Approximate values from a learned model for possibly hypothetical materials (not first-principles results):

ML-r2SCAN+rVV10 with HSE06 band edges run on hexagonal InGaO3(11-20) with a cubic SrCl2(111) overlayer finished: valence band offset Ev(SrCl2) − Ev(InGaO3) = -0.3 eV
ML-r2SCAN+rVV10 with HSE06 band edges run on tetragonal CuInSe2(101) with a cubic NaBr(100) overlayer finished: valence band offset Ev(NaBr) − Ev(CuInSe2) = -2.0 eV
ML-r2SCAN+rVV10 with HSE06 band edges run on cubic InP(110) with a tetragonal Ba4As2O(101) overlayer finished: valence band offset Ev(Ba4As2O) − Ev(InP) = 0.7 eV
ML-r2SCAN+rVV10 with HSE06 band edges run on hexagonal MoTe2(0001) with a monoclinic HfZrO4(001) [ferroelectric hafnia (100)] overlayer finished: valence band offset Ev(HfZrO4) − Ev(MoTe2) = -3.3 eV
ML-r2SCAN+rVV10 with HSE06 band edges run on M'-type GdTaO4(001) with a monoclinic TiS3(10-1) overlayer (remark: 4f levels left out) finished: valence band offset Ev(TiS3) − Ev(GdTaO4) = 3.1 eV
ML-r2SCAN+rVV10 with HSE06 band edges run on cubic Y2Ti2O7(110) with a rhombohedral KYS2(10-14) overlayer finished: valence band offset Ev(KYS2) − Ev(Y2Ti2O7) = 2.0 eV
ML-r2SCAN+rVV10 with HSE06 band edges run on tetragonal BAsO4(100) with a hexagonal InN(11-20) overlayer finished: valence band offset Ev(InN) − Ev(BAsO4) = 3.7 eV
ML-r2SCAN+rVV10 with HSE06 band edges run on hexagonal WSe2(0001) with a tetragonal Bi2O2Te(112) overlayer finished: valence band offset Ev(Bi2O2Te) − Ev(WSe2) = 0.6 eV
ML-r2SCAN+rVV10 with HSE06 band edges run on tetragonal CuGaS2(101) with a tetragonal InGaAs2(001) [zincblende (100)] overlayer, lattice match 2 finished: valence band offset Ev(InGaAs2) − Ev(CuGaS2) = 0.8 eV
ML-r2SCAN+rVV10 with HSE06 band edges run on F-43m GaN(110) on Fm-3m HfO2(110) finished: valence band offset Ev(GaN) − Ev(HfO2) = 1.3 eV
ML-r2SCAN+rVV10 with HSE06 band edges run on tetragonal InGaSb2(001) [zincblende (100)] with a tetragonal Cu2CdSiTe4(103) overlayer finished: valence band offset Ev(Cu2CdSiTe4) − Ev(InGaSb2) = -0.6 eV
ML-r2SCAN+rVV10 with HSE06 band edges run on scheelite ZrGeO4(001) with a cubic AlSb(110) overlayer finished: valence band offset Ev(AlSb) − Ev(ZrGeO4) = 4.2 eV
ML-r2SCAN+rVV10 with HSE06 band edges run on orthorhombic CsCuO(100) with an α-GaF3(01-12) overlayer finished: valence band offset Ev(GaF3) − Ev(CsCuO) = -6.6 eV
ML-r2SCAN+rVV10 with HSE06 band edges run on rhombohedral CaPdF6(01-12) with a rhombohedral Sb2Te3(0001) overlayer finished: valence band offset Ev(Sb2Te3) − Ev(CaPdF6) = 3.7 eV
ML-r2SCAN+rVV10 with HSE06 band edges run on I4/mcm KN3(100) on F-43m BAs(110) finished: valence band offset Ev(KN3) − Ev(BAs) = -2.7 eV
ML-r2SCAN+rVV10 with HSE06 band edges run on cubic Rb2PtCl6(100) with a cubic Xe(100) overlayer finished: valence band offset Ev(Xe) − Ev(Rb2PtCl6) = -1.6 eV